Estimated by a model fitted to DFT

ML-predicted HSE06 hybrid DFT gives the nickel-nitrogen pair (Ni_{i}–N_{O}) in monoclinic ZrO2 (#14) (remark: shallow levels aren't counted) a (6+/5+) charge transition level above the VBM of 1.09 eV.
estimated HSE06 hybrid DFT gives the lithium-bromine pair (Li_{Hf}–Br_{O}) in HfO2 (#29) (remark: shallow levels aren't counted) a (2−/4−) charge transition level above the VBM of 5.83 eV.